{"compound": "Nb3Ge", "space_group": "Pmmn, #59", "method": "ML-r²SCAN", "room-temperature resistivity [micro-ohm cm]": 70}
{"compound": "Zn3Cd3Cu3Hg", "space_group": "C2/c", "method": "ML-r²SCAN", "room-temperature resistivity [micro-ohm cm]": 8.4}
{"compound": "Ac3S4", "space_group": "Cmmm, #65", "method": "ML-r²SCAN", "room-temperature resistivity [micro-ohm cm]": 48}
{"compound": "Be5Fe2Co2SiMo", "space_group": "Pnma, #62", "method": "ML-r²SCAN", "room-temperature resistivity [micro-ohm cm]": 41.5}
{"compound": "WTa3C4", "space_group": "Pm-3m, #221", "method": "ML-PBEsol", "room-temperature resistivity [micro-ohm cm]": 18.3}
{"compound": "ScPt2Ga2", "space_group": "P-3m1, #164", "method": "ML-r²SCAN", "room-temperature resistivity [micro-ohm cm]": 12.8}
{"compound": "Nb13Fe9Si20C4", "space_group": "C2/m, #12", "method": "ML-r²SCAN", "room-temperature resistivity [micro-ohm cm]": 87}
{"compound": "BaRu2As2", "space_group": "I4/mmm, #139", "method": "ML-PBEsol", "room-temperature resistivity [micro-ohm cm]": 28.4}
{"compound": "VW3", "space_group": "Im-3m, #229", "method": "ML-r²SCAN", "room-temperature resistivity [micro-ohm cm]": 4.43}
{"compound": "LiNiSi", "space_group": "P63/mmc, #194", "method": "ML-r²SCAN", "room-temperature resistivity [micro-ohm cm]": 12.0}
{"compound": "SrMg4Ag", "space_group": "Pmma, #51", "method": "ML-r²SCAN", "room-temperature resistivity [micro-ohm cm]": 16.0}
{"compound": "LaIr2AsN", "space_group": "Cmcm, #63", "method": "ML-r²SCAN", "room-temperature resistivity [micro-ohm cm]": 58}
{"compound": "PrSbTe", "space_group": "P4/nmm", "method": "ML-PBEsol", "room-temperature resistivity [micro-ohm cm]": 26.9}
{"compound": "LuMgFe8B2", "space_group": "P6/mmm, #191", "method": "ML-r²SCAN", "room-temperature resistivity [micro-ohm cm]": 32.7}
{"compound": "Ti3Zn5", "space_group": "Cmmm, #65", "method": "ML-r²SCAN", "room-temperature resistivity [micro-ohm cm]": 42.2}
{"compound": "La2In11Ga9Au3", "space_group": "Cmc21", "method": "ML-r²SCAN", "room-temperature resistivity [micro-ohm cm]": 63}
{"compound": "PrPd2Cd3", "space_group": "P6/mmm, #191", "method": "ML-r²SCAN", "room-temperature resistivity [micro-ohm cm]": 25.4}
{"compound": "Al2Co5Si4Rh5", "space_group": "Pbam, #55", "method": "ML-r²SCAN", "room-temperature resistivity [micro-ohm cm]": 31.4}
{"compound": "V3As", "space_group": "Pm-3n, #223", "method": "ML-PBEsol + SOC", "room-temperature resistivity [micro-ohm cm]": 69}
{"compound": "Ti5P3", "space_group": "C2, #5", "method": "ML-PBEsol", "room-temperature resistivity [micro-ohm cm]": 125}
{"compound": "PmCd2Sn", "space_group": "P4/mmm", "method": "ML-PBEsol + SOC", "room-temperature resistivity [micro-ohm cm]": 16.6}
{"compound": "Sc3ZnAl2", "space_group": "P4/mmm, #123", "method": "ML-r²SCAN", "room-temperature resistivity [micro-ohm cm]": 26.1}
{"compound": "LaY7Co4As4", "space_group": "C2/m", "method": "ML-PBEsol", "room-temperature resistivity [micro-ohm cm]": 128}
{"compound": "SrNi2", "space_group": "Imma, #74", "method": "ML-r²SCAN", "room-temperature resistivity [micro-ohm cm]": 26.7}